These calculated values have been blurred a little, so none is exact

{"compound": "HfO2", "space_group": "Pca21", "system": "vacancy of Hf next to a vacancy of O", "method": "approximate HSE06", "remark": "the host may rearrange around v_Hf–v_O(0)", "(0/-2) CTL above the VBM [eV]": 1.44}